ML-r²SCAN with HSE06 band edges predicts that GdSi2 on GaN(10-10) (remark: this method failed a lab check; 4f levels left out) has an electron barrier of 0.85 eV.
ML-r²SCAN with HSE06 band edges predicts that a BaGe contact to InAlP₂(110) (remark: this method failed a lab check) has an electron barrier of 0.93 eV.
ML-r²SCAN with HSE06 band edges predicts that a Nb₃Pt contact to AlGaN₂(000-1) (remark: this method failed a lab check) has an electron barrier of 1.79 eV.
ML-r²SCAN with HSE06 band edges gives a TiRh₃ contact to SiGe(110) (remark: this method failed a lab check) an electron barrier of 0.76 eV.
ML-r²SCAN with HSE06 band edges gives an Ag₃Sn contact to Si(111), with Ga segregation (remark: this method failed a lab check) an electron barrier of 0.72 eV.
ML-r²SCAN with HSE06 band edges predicts that a Ca₂N contact to Ga₂AsP(001) (remark: this method failed a lab check) has an electron barrier of 0.90 eV.
ML-r²SCAN with HSE06 band edges predicts that ScCu on ZnO(10-10) (remark: this method failed a lab check) has an electron barrier of -0.27 eV.
ML-r²SCAN with HSE06 band edges predicts that a RuGa contact to diamond(110) (remark: this method failed a lab check) has an electron barrier of 4.35 eV.
ML-r²SCAN with HSE06 band edges gives a Zr₅Ge₃ contact to CdS(10-10) (remark: this method failed a lab check) an electron barrier of 0.03 eV.
ML-r²SCAN with HSE06 band edges gives PdAs2 on SiGe(110) (remark: this method failed a lab check) an electron barrier of 0.75 eV.
ML-r²SCAN with HSE06 band edges gives a Pt₅Ga₃ contact to β-Ga₂O₃(001) (remark: this method failed a lab check) an electron barrier of 1.02 eV.
ML-r²SCAN with HSE06 band edges predicts that a Ti₂AlN contact to Ge(110) (remark: this method failed a lab check) has an electron barrier of 0.44 eV.
ML-r²SCAN with HSE06 band edges gives a HfGa₂ contact to Si(111), with Pd segregation (remark: this method failed a lab check) an electron barrier of 0.44 eV.
ML-r²SCAN with HSE06 band edges gives VZn3 on β-Ga2O3(-201) (remark: this method failed a lab check) an electron barrier of 0.33 eV.
ML-r²SCAN with HSE06 band edges predicts that a Ru₂P contact to AlAs(001) (remark: this method failed a lab check) has an electron barrier of 0.84 eV.
ML-r²SCAN with HSE06 band edges predicts that Gd3Si5 on 3C-SiC(001) (remark: this method failed a lab check; 4f levels left out) has an electron barrier of 0.28 eV.